Within ML-r²SCAN, the (11-20) face of HfSi$_{2}$ (P6$_{2}$22) is found to have a vacuum work function of 3.9 eV.